Estimates, from a fitted model

Columns: ML-estimated polycrystalline bulk modulus [gigapascals]; ML-estimated polycrystalline shear modulus [GPa]; ML-estimated atomic volume Ω [Å³]; ML-estimated coefficient of thermal conductivity [W m⁻¹ K⁻¹]
BaSm2Al2O7 | 160 99 12.22 3.16
KHCl2 | 15 8.0 23.6 1.74
Mn2N | 140 88 10.34 10.5